# Neural-network predictions for real and hypothetical materials

GaAs/AlAs1−xSbx (x = 0.3125), coherently strained to (110)-oriented GaAs by ML-HSE06 + spin-orbit coupling (remark: this method failed a lab check) → electron barrier from the first layer into the second -0.10 eV
Zr2Cr3Co12RuRh4 (Pmma) by ML-r²SCAN → shear modulus 85 GPa
a-Si0.73Li0.12P0.1La0.05O1.845 by ML-r2SCAN with HSE06's shift (remark: a learned potential made the glass; this method failed a lab check) → estimated Tauc gap 6.92 eV
Sc2PtP8 (P4/mmm, tetragonal) by ML-r²SCAN → shear modulus 47.0 GPa
LiCuMgSnS4 (I-4), Ni on Cu's site by an ML model of the study of a defect (r2SCAN, against HSE06's band edges) (remark: further charges may be stable) → defect's formation energy in mid-gap, under the growth that favours it 0.56 eV
Ca2SBr2 (P-3m1) by ML-HSE → estimated band gap 4.59 eV
ordered Hf0.25Ti0.75TaNb3 (Pmmm, orthorhombic) by ML-r²SCAN → plasma frequency 5.04 eV
a-Al0.54Zr0.34Sr0.12O1.61 by ML-r2SCAN+rVV10 (remark: a learned potential made the glass) → density 4.18 g/cm³
CoPt2 (Cmcm), (131) surface by an ML model of the study of adsorption in HSE06+D4 (starting from r2SCAN's structures) → adsorption energy of CO by HSE06+D4 -1.83 eV
magnesium pyroarsenate(1 0 0) (I4/m, tetragonal) by ML-RPBE → adsorption energy of H by RPBE 0.20 eV
K2Pb(IO3)6 (Amm2, orthorhombic) by ML-r²SCAN → electronic permittivity 3.88
a-In0.85Ti0.15O1.575 by ML-r2SCAN+rVV10 (remark: a learned potential made the glass) → Young's modulus 109 GPa